Estimates, from a fitted model

compound | ML-estimated volume per atom [Å³/atom]
CaCuCl4 is 24.1
LiBa2Ge3 is 27.7
Br4C5GaH15Sb2 is 15.09
K4Gd2Si8O21 is 14.87
Zn2H10S2C12O11 is 10.41
Ba2SrMg16 is 28.4
K3B20 is 10.62
Sc2CrSi2Rh5 is 14.60
SmY2BrO4 is 17.04
Sc2VH6 is 8.03
H2Ge3SnO9 is 11.50
Ta3Zn6P7Se3S16 is 21.9
BaSr7Ge2Ir4O20 is 13.39
Sm2Zn6Ge2.94Si0.06 is 18.45
MgEu2Cu2S6 is 20.0
Na2CrCl5O15 (space group P3221) is 14.83
Ti0.1V0.9C (space group Fm-3m) is 9.42
Rb0.05Cs0.95GaO3 is 18.53
H0.8Li3.2C6BrClO is 14.36
CeAl5IO11 (space group P21/c) is 12.10
Lu0.7Sc0.3Fe2Si2 is 14.33
ZrCu3 is 14.33
Li3NdCl6 is 21.4
AgYS2 is 22.6